| Compound | Space group | Theory | Interband ε2 at 1.5 eV |
|---|---|---|---|
| Mg3Mo2N2 | P2_1/m | ML-DFT-r2SCAN | 18 |
| Ti3CuC | Imma | ML-DFT-r2SCAN | 24 |
| CaMnPd6 | P4/mmm | ML-DFT-r2SCAN | 21 |
| BaMg3Cu2 | C2/m | ML-DFT-r2SCAN | 18 |
| Pt5GaPb2 | I4/mcm | ML-DFT-r2SCAN | 35 |
| La3Y3Al3RuAu2 | Pm | ML-DFT-r2SCAN | 25 |
| Ti4CS2As | P6/mmm | ML-DFT-r2SCAN | 24 |
| ScV3Zn2 | C2/m | ML-DFT-r2SCAN | 29 |
| V2Rh3Cu | Cmmm | ML-DFT-r2SCAN | 51 |
| MgZn2Al6 | R3 | ML-DFT-r2SCAN | 43 |
| Y2Ir3ZnGe4 | P-4m2 | ML-DFT-r2SCAN | 20 |
| Sr2Ni5Ge4 | P2/m | ML-DFT-r2SCAN | 18 |
| Ba2Ca17Sc6Au3 | P4/mmm | ML-DFT-r2SCAN | 16 |
| Sr2La12Sn3Pd2Pt10 | C2/m | ML-DFT-r2SCAN | 20 |
| Y3Zn8Cu4C3 | Immm | ML-DFT-r2SCAN | 23 |
| Sr2Ni3GaSb4 | P-4m2 | ML-DFT-r2SCAN | 13 |